Rough figures, taken from calculations and perturbed at random

Calcium hopping between interstitial positions in cubic SiC [F-43m, No. 216] (3C, +2 charge state) was studied in approximate r²SCAN, where its 3D migration barrier equals 1.95 eV.
Within approximate HSE, a substitutional gallium impurity at the silicon site complexed with a sodium interstitial defect (Ga$_{Si}$–Na$_{i}$) in alpha-quartz SiO$_2$ (remark: the host may rearrange around Ga_Si–Na_i(-2); Ga_Si–Na_i(-2) may not be converged; some electrons of Ga_Si–Na_i(-2) may be the host's own) is found to have a charge-state transition level (0/2−) referenced to the VBM of 7.42 eV.